Estimated by a model fitted to DFT

polar orthorhombic HfO2, Lu_Hf-Ta_Hf pair | estimated HSE06 | binding energy (positive if they attract) (Fermi level at the conduction band's bottom): -0.5 eV
SiO2 in P3221, mobile interstitial Nb in the 0 charge state, α-quartz | ML-estimated HSE06 | migration barrier: 0.86 eV
alpha-Al2O3 in R-3c, H interstitial and the Si-on-O substitution side by side | ML-HSE06 | stabilization energy of the pair in Si_O(-2) + H_i(-1) → Si_O–H_i(-3): -0.1 eV
ZrO2 in P42/nmc, migration of interstitial C, tetragonal, charge +4 | ML-estimated r2SCAN | rate-limiting migration barrier: 1.37 eV